| crystal | symmetry | functional | result |
|---|---|---|---|
| Y$_{3}$In$_{4}$ | R-3 | ML-r2SCAN meta-GGA | hydrostatic bulk modulus 60 GPa |
| Ir$_{8}$Ga$_{2}$Al | C2/m | ML-r2SCAN meta-GGA | σ$_{abs}$/V for a small spherical nanoparticle in water at λ = 400–700 nm 9.9 μm²/μm³ |